# Values estimated by a neural network for known or invented materials (not first-principles results)

Compound & Space group & System & Method & Remark & Result \\
\hline
Ca7Mn3Si5S20 & #1 & vacancy on the S sublattice, at the defect's most favorable μ limit & ML-r2SCAN+rVV10 with HSE06 band edges & further charges may be stable & formation energy with the Fermi level at midgap 1.84 eV \\
Si2AsNCl2 & P3 & Zr on Cl's site & an ML model of the study of a defect (r2SCAN+rVV10, against HSE06's band edges, with one trapped carrier's self-interaction removed) & further charges may be stable & mid-gap defect formation energy in the most favourable chemical-potential limit 4.26 eV \\
LaZnPO & #129 & H dopant on an O site, at the defect's most favorable μ limit & ML-r2SCAN with HSE06 band edges & further charges may be stable & formation energy with the Fermi level at midgap 0.66 eV \\
Sr3ScInSb4 & #12 & Sc-on-Sr antisite defect, at the defect's most favorable μ limit & ML-r2SCAN+rVV10 with HSE06 band edges & further charges may be stable & formation energy with the Fermi level at midgap 1.06 eV \\
ZnInAsTe & #160 & Eu dopant on an In site & an ML model of the study of a defect (r2SCAN, against HSE06's band edges) & further charges may be stable & mid-gap defect formation energy in the most favourable chemical-potential limit 2.09 eV \\
BaCuScTeS2 & #63 & Sc self-interstitial, at the defect's most favorable μ limit & ML-r2SCAN with HSE06 band edges & further charges may be stable & formation energy with the Fermi level at midgap 3.09 eV \\
antifluorite Be2C & - & Mn dopant on a C site, at the defect's most favorable μ limit & ML-r2SCAN with HSE06 band edges & further charges may be stable & formation energy with the Fermi level at midgap 5.57 eV \\
Sr2P2PtO9 & #2 & O self-interstitial, at the defect's most favorable μ limit & ML-r2SCAN with HSE06 band edges & further charges may be stable & formation energy with the Fermi level at midgap 2.29 eV \\
NaBi2InS5 & Cmc21 & Pd on In's site, in the growth that favours it most & ML-r2SCAN with HSE06 band edges & further charges may be stable & formation energy with the Fermi level at midgap 0.72 eV \\
MgZn2O3 & #44 & Al dopant on a Mg site, at the defect's most favorable μ limit & ML-r2SCAN with HSE06 band edges & further charges may be stable & formation energy with the Fermi level at midgap -1.08 eV \\
K2MgTe2 & Ibam & Te vacancy, in the growth that favours it most & ML-r2SCAN+rVV10 with HSE06 band edges & further charges may be stable & formation energy with the Fermi level at midgap 0.98 eV \\
Sr2GeO4 & #33 & H in an interstitial position & an ML model of the study of a defect (r2SCAN, against HSE06's band edges) & further charges may be stable & mid-gap defect formation energy in the most favourable chemical-potential limit 0.55 eV \\